Estimates, from a fitted model

For each compound: ML-estimated band gap [eV]; ML-estimated high-frequency dielectric constant; ML-estimated volume per atom [Å³]; ML-estimated melting point T_m [kelvin]
Gd0.03Bi0.97VO4 is 2.60 5.6 13.81 1231
Co6PO5Br is 2.22 5.2 12.90 1427
Ga0.54In0.46P is 1.96 9.2 22.5 1353
SnClI is 3.06 6.3 31.5 536
Fe2BP2.95As0.05O12 is 3.47 3.18 11.49 1218
C7H3Cl0.99Br0.01N2O2 is 2.57 3.20 11.73 543
LiCO0.25S0.75NI0.01 is 4.98 2.85 16.36 591
Rb3Cu(MoO4)2 is 2.40 3.14 17.99 1092
PrGa3Cu6W3Se18 is 1.41 7.7 23.7 1107
K2ZrReBr4Cl6 is 2.02 3.35 29.7 623
DyScZnCdS5 is 2.32 6.1 21.7 1525
ErBiTeO6 (P312) is 3.32 4.63 14.06 1673
Cu2.05Mn0.98Sn0.99Se3.68S0.32 is 1.24 9.3 23.4 1023
Lu3Ga2B3O12 is 5.93 3.36 10.28 1867
Cd4O3 is 1.39 6.8 15.38 1245
Hf2O6Sn is 4.90 4.10 11.83 2585
Ni0.3Fe0.7Se is 0.63 13.7 17.69 1123
Sr3ScRu2N9 is 0.84 8.7 13.77 1439
Ca4Sn3Br3N2F11 is 3.60 2.69 18.23 1026
CuW0.5Mo0.5O4 is 2.15 5.1 11.51 1446
Sn0.05Ge0.95Se (Pnma) is 1.13 14.2 23.4 835
RbSnS3 is 2.28 4.58 28.1 892
Lu0.8Eu0.2PO4 is 5.34 3.02 11.92 1902
AgGa5S8 is 2.89 5.5 21.5 1325